Estimated by a model fitted to DFT

hexagonal Mg(10-10) grown on D022 NbGa₃(001) / surrogate r2SCAN+rVV10 / work of interfacial separation 2.2 J m-2
pyrite-type PdAs₂(100) grown on cubic CdS(110) / surrogate r2SCAN+rVV10 (remark: this method failed a lab check: work of separation) / work of interfacial separation 0.8 J m-2
monoclinic Ni₃Sn₄(100) grown on hexagonal TaSi₂(10-11) / surrogate r2SCAN+rVV10 / work of interfacial separation 2.8 J m-2
cubic ScSb(100) grown on rutile CoF₂(101) / surrogate r2SCAN+rVV10 (remark: this method failed a lab check: work of separation) / work of interfacial separation 0.9 J m-2
orthorhombic FeAl₆(100) grown on cubic ScPdSb(110) / surrogate r2SCAN+rVV10 (remark: this method failed a lab check: work of separation) / work of interfacial separation 2.2 J m-2
face-centered cubic Ag(110) grown on tetragonal PbClF(001) / surrogate r2SCAN+rVV10 (remark: this method failed a lab check: work of separation) / work of interfacial separation 0.4 J m-2
fluorite-type DyH₂(111) grown on cubic V₃Sn(111) / surrogate r2SCAN+rVV10 / work of interfacial separation 2.6 J m-2
cubic YZn(111) grown on cubic C(111) / surrogate r2SCAN+rVV10 (remark: this method failed a lab check: work of separation) / work of interfacial separation 4.1 J m-2
Fm-3m NdSb(100) on P-3m1 NiTe2(0001) / surrogate r2SCAN+rVV10 / work of interfacial separation 0.8 J m-2
rock-salt PaAs(100) grown on tetragonal Ba₂ZnN₂(101) / surrogate r2SCAN+rVV10 (remark: this method failed a lab check: work of separation) / work of interfacial separation 1.2 J m-2
orthorhombic ZrSi(111) grown on cubic ZnS(100) / surrogate r2SCAN+rVV10 (remark: this method failed a lab check: work of separation) / work of interfacial separation 1 J m-2
cubic YH₂(110) grown on orthorhombic AlGaN₂(100) [wurtzite (11-20)] / surrogate r2SCAN+rVV10 (remark: this method failed a lab check: work of separation) / work of interfacial separation 1.7 J m-2
hexagonal C(0001) grown on cubic InP(110) / surrogate r2SCAN+rVV10 (remark: this method failed a lab check: work of separation) / work of interfacial separation 0.3 J m-2
hexagonal Cd(10-10) grown on cubic LaSe(100) / surrogate r2SCAN+rVV10 / work of interfacial separation 1.1 J m-2
face-centered cubic Ag(111) grown on tetragonal TaAs(101) / surrogate r2SCAN+rVV10 / work of interfacial separation 1.8 J m-2
cubic YZn(100) grown on CsCl-type SmRh(100) / surrogate r2SCAN+rVV10 / work of interfacial separation 4.4 J m-2
P4/nmm CaHBr(001) on C2/m Lu2Si2O7(110) / surrogate r2SCAN+rVV10 / work of interfacial separation 0.3 J m-2
cubic Cu₃Au(100) grown on cubic ZrRu(110) / surrogate r2SCAN+rVV10 / work of interfacial separation 4 J m-2
cubic NaBr(100) grown on rock-salt NiO(100) / surrogate r2SCAN+rVV10 / work of interfacial separation 0.5 J m-2
orthorhombic GeS(100) grown on tetragonal KN₃(001) / surrogate r2SCAN+rVV10 / work of interfacial separation 0.2 J m-2
δ-Ni₂Si(001) grown on α-Ta(110) / surrogate r2SCAN+rVV10 / work of interfacial separation 4.6 J m-2
Pm-3n V3Sb(110) on I4/mcm Hf2Si(211) / surrogate r2SCAN+rVV10 / work of interfacial separation 4.3 J m-2
hexagonal NbN(10-11) grown on L10 MnPt(001) / surrogate r2SCAN+rVV10 / work of interfacial separation 3.5 J m-2
pyrite-type PdSb₂(100) grown on CrB-type NiB(010) / surrogate r2SCAN+rVV10 / work of interfacial separation 1.6 J m-2